ML-r2SCAN with HSE06 band edges predicts that the TiAl₃/F-terminated diamond (100) interface (remark: this method failed a lab check) has a ΦBn of 1.0 eV.
ML-r²SCAN gives the calcium beryllium nickel germanide Ca₈Be₁₂Ni₁₇Ge₁₂ (#119) a shear elastic modulus of 60 GPa.
ML-r²SCAN gives SmPd₅Ag₂ intermetallic (#139) (remark: 4f levels left out) an estimated band-gap energy of 0.0 eV.
an ML model of the study of a defect (r2SCAN+rVV10, against HSE06's band edges) gives scandium on the vanadium site in vanadia (#62) (remark: further charges may be stable) a formation energy of the defect with the Fermi level at mid-gap, under growth conditions that favour it of 3.2 eV.
ML-r²SCAN predicts that GaSnSbO₆ (#163) has a me* of 0.22 m_e.
ML-r²SCAN predicts that TaNi2Ga on GaN(10-10) has an interfacial energy of 1.4 J m⁻².
an ML model of a dielectric-dependent hybrid + spin-orbit coupling predicts that the junction between SrZr₀.₇₅Sn₀.₂₅O₃ and PbZr₀.₂₅Ti₀.₇₅O₃, coherently strained to (001)-oriented Ba₀.₅Pb₀.₅SnO₃ (remark: this method failed a lab check) has a CBM of PbZr₀.₂₅Ti₀.₇₅O₃ relative to SrZr₀.₇₅Sn₀.₂₅O₃ of -2.3 eV.
ML-r2SCAN+rVV10 predicts that Y₁₂Mn₃Se₃S₄ (#166) has a shear elastic modulus of 43 GPa.
ML-r²SCAN gives the indium silver germanide In₁₂Ag₃Ge (#47) an enthalpy of formation of 0.1 eV/atom.
ML-HSE predicts that Si₀.₆₁La₀.₂₉Sr₀.₁O₁.₇₅ glass (remark: a learned potential made the glass) has an estimated E_gap (incl. tail states) of 5.7 eV.
ML-HSE gives La₁₆Mn₈TcGe₇O₄₈ (#146) an estimated band-gap energy of 2.8 eV.
ML-r2SCAN+rVV10 gives amorphous Ta85Hf8Ti7 oxide (remark: a learned potential made the glass) a density (d) of 7.5 g/cm3.
ML-HSE predicts that YV₄NiP₅Pd (#115) has an estimated band-gap energy of 0.0 eV.
ML-r²SCAN gives the (021) surface of HfB4O8 (C2/m) an ionization potential (IP) of 7.8 eV.
ML-r²SCAN gives the ordered CsTa₀.₄Nb₀.₆O₂F₂(001) surface (#87) an ionization potential (IP) of 4.7 eV.
ML-r²SCAN gives B₁₂SbAsP₁₀ (#2) a shear elastic modulus of 143 GPa.